Surrogate-model predictions

## diamond cubic silicon, Mg_Si-Sn_Si complex
estimated HSE06 results
remark: shallow levels aren't counted
transition level below conduction band (-1/-2): 0.21 eV

## tetragonal rutile tin dioxide, W_Sn-Nᵢ complex
ML-predicted HSE06 results
remark: shallow levels aren't counted
transition level below conduction band (+1/0): 0.1 eV